Machine-learning estimates, not calculations

ML-HSE06 run on polar orthorhombic HfO2, first-neighbour pair formed by Fe on the Hf sublattice and one N atom in place of a host O atom finished: neutral complex dissociation energy = 1.34 eV
estimated HSE06 run on θ-Al2O3, Ba on the Al sublattice next to interstitial H finished: fixed-charge binding energy (q = +2) = 0.29 eV